Approximate values from a learned model for real and hypothetical materials (not simulated directly):

ML-r2SCAN run on LaRhHGa2 (space group #129) finished: absorption of a small sphere in water (700 to 1350 nm) = 6.0 μm²/μm³
ML-r2SCAN+U run on Ga4OF11 (space group C2) finished: vibrational free energy (600 K) = -62 meV/atom
ML-r2SCAN+rVV10 run on tetragonal CuAl2(110) deposited on antiperovskite K3AuO(110) finished: interface dipole = 3.1 eV
ML-r2SCAN+rVV10 run on GdPdSb (space group #194) finished: cohesive energy = 5.0 eV/atom
ML-r2SCAN run on Sc3Au4Al (space group #123) finished: rms Fermi velocity = 5.7 ×10⁵ m/s
ML-r2SCAN + SOC run on YAg3Te3 (space group #148) finished: conduction spin splitting coefficient α = 0.000 eV Å
ML-r2SCAN run on Ba5AuIn4 (space group #123) finished: sunlight absorbed by an opaque piece = 37 %
ML-r2SCAN with HSE06's shift run on amorphous Si60Al21Te19 oxide (remark: a learned potential made the glass; this method failed a lab check) finished: refractive index at 633 nm = 1.63
ML-r2SCAN run on BaIrMg2 (space group #166) finished: mean interband ε2 from 800 to 2500 nm = 24
ML-r2SCAN run on V4Fe2CuW (space group #62) finished: largest atomic moment = 2.5 μB
ML-r2SCAN run on Cs2SrSiO4 (space group #11) finished: mean sound speed = 2.2 km/s
ML-r2SCAN run on Pr2Zr15Mo2C2N8 (space group #62) (remark: 4f moments left out) finished: lead of parallel spins over the best other order = -1 meV per magnetic atom
ML-r2SCAN run on MgMnHgTe3 (space group #9) finished: strongest infrared line = 236 cm-1
ML-r2SCAN run on ScAgHfS4 (space group #74) finished: hole mass (along c) = 0.7 m_e
ML-r2SCAN run on Ag3FeIr2Ga2Al (space group Cm) finished: elastic constant (C12) = 115 GPa
ML-r2SCAN run on YAu6Sn6 (space group #71) finished: resistivity times mean free path along best axis = 16 ×10⁻¹⁶ Ω m²